Mg<sub>2</sub>IrH<sub>5</sub> (I4mm), Ir–Mg antisite pair, charge: 0
functional: ML-DFT-r2SCAN
energy required to interchange two atoms on nearby lattice sites: 4.14 eV

K3SrNi2F15 (Fmmm), F and Ni on each other's sites, charge: 0
functional: ML-DFT-r2SCAN
energy required to interchange two atoms on nearby lattice sites: 3.97 eV